1. Ca2GaPt3Si4 (space group P-3m1): ML-DFT-r2SCAN plasma frequency 5.28 eV
2. MgAu6Zn (space group P4/mmm): ML-DFT-r2SCAN plasma frequency 7.56 eV
3. Cu3Ni3Pt (space group P63/m): ML-DFT-r2SCAN plasma frequency 4.17 eV
4. Nb2Zn3Ga3 (space group Pmmm): ML-DFT-r2SCAN plasma frequency 5.12 eV
5. Y2Al2Fe3Si5 (space group Cmcm): ML-DFT-r2SCAN plasma frequency 2.07 eV
6. Tl3S4 (space group R-3): ML-DFT-r2SCAN plasma frequency 2.18 eV
7. LaSc2Co9 (space group R-3m): ML-DFT-r2SCAN plasma frequency 3.03 eV
8. BiSn3S6 (space group P21/m): ML-r2SCAN+rVV10 plasma frequency 1.43 eV
9. Ba2Pt3AuGe4 (space group P-4m2): ML-DFT-r2SCAN plasma frequency 4.25 eV
10. Ba6Be2Fe3CuF32 (space group Cmmm): ML-DFT-r2SCAN plasma frequency 0.31 eV
11. LaPdMg (space group P-62m): ML-DFT-r2SCAN plasma frequency 3.20 eV
12. Li26YAu27 (space group Pm-3m): ML-DFT-r2SCAN plasma frequency 5.69 eV